Estimates from a network trained on simulations for known or invented materials (not calculations).

Al5Te6 (space group C2/m, monoclinic); ML-r2SCAN+rVV10, from the Fermi surface; mean plasma energy ħω_p: 2.99 eV
Mg2TiZnPt4 (space group P4/mmm, tetragonal); ML-r²SCAN; Drude plasma frequency: 5.18 eV
LaRh2Si2N (space group I4/mmm, tetragonal); ML-r²SCAN; Drude plasma frequency: 3.90 eV
Mg2FeRh3 (space group P4/mmm, tetragonal); ML-r²SCAN; Drude plasma frequency: 5.07 eV
Ce2V4Si3As3 (space group C2/c, monoclinic); ML-r²SCAN; Drude plasma frequency: 1.21 eV
Cr2Pd3Sn2 (space group R3m); ML-r²SCAN; Drude plasma frequency: 3.65 eV
Si8Ag3Ge8Pt (space group Pmmm, orthorhombic); ML-r²SCAN; Drude plasma frequency: 2.69 eV
Tl2YAg2 (space group P21/m, monoclinic); ML-r²SCAN; Drude plasma frequency: 3.99 eV
LaFe9Ga2 (space group P1); ML-r²SCAN; Drude plasma frequency: 2.64 eV
Ti2W2AlC3 (space group Fm-3m, cubic); ML-r²SCAN; Drude plasma frequency: 3.60 eV
Mg2Rh5AlSi2 (space group P4/mbm); ML-r²SCAN; Drude plasma frequency: 3.55 eV
CaMg3Pd2 (space group C2/m, monoclinic); ML-r²SCAN; Drude plasma frequency: 4.57 eV